Estimates, from a fitted model

# ML-estimated energy gap [eV]
Ni₆Ge₆H₁₂O₂₄ 4.1
Cd₀.₁Hg₁.₉As₃Br 1.4
Ge₀.₁Fe₀.₉₈Se₀.₉S₀.₀₂ 0.62
In₅Zn₅CsSe₁₃ 2.0
ZnS₀.₉₇Se₀.₀₃ 3.5
Al₀.₂₂Ga₀.₇₈CuTe₂ 1.4
BiGd₃O₆ 3.5
Cs₂SnBr₂.₀₅Cl₃.₉₅ 3.8
AlAs₀.₉₇Sb₀.₀₃O₄ 6.1
CrEu₂Br₂O₁₁ 2.5
NdCu₀.₂Co₀.₈TeO 0.8
BPb₆Cl₀.₆Br₀.₄O₇ 2.9
Co₀.₆₈Ni₀.₃₂TiO₃ 2.2
V₀.₆₇Ti₀.₃₃O₂ 0.71
Cd2AgPS5 2.6
Pd₃Tl₆SBr₁₀ 1.6
Ru₂Cs₃I₉ 1.2
BaGeSe₀.₁S₂.₉ 2.9
Sr₀.₀₅PbPd₀.₉₅O₂ 1.3
Ge0.8Hf0.2H2 (Fm-3m) 3.2
CaZrO₀.₃₄S₂.₆₆ 2.3
Lu₀.₇₃Dy₀.₂₇VO₄ 3.6
K₂CsTeS₆ 2.3
GeO 2.0